# A fitted model's guesses for possibly hypothetical materials

Mg2GaO2Sb (Cmc21) / ML-HSE06 / ion-clamped dielectric constant 6.89
cubic Au1 Gd2 H12 Ir1 (Fm-3m) / ML-HSE06 / ion-clamped dielectric constant 6.19